formula & space group & method & E [GPa] \\
\hline
Zn22Ni35SrO6 & Cmmm & ML-r²SCAN & 164 \\
HgGaV2Cs3N2O14 & P21/c & ML-r²SCAN & 29 \\
BaZrV2O8 & I-4 & ML-r²SCAN & 110 \\
CdCa3Se3S & Fmm2 & ML-r2SCAN+rVV10 & 71 \\
ordered W0.25Mo0.75Se2 & P-6m2 & ML-r2SCAN+rVV10 & 87 \\
Ta6ScK5F36 & P1 & ML-r²SCAN & 20 \\
Ca3Y9Al13Ni4 & P-3m1 & ML-r²SCAN & 112 \\
W3Pt11Pd3Ni7 & P21/m & ML-r²SCAN & 250 \\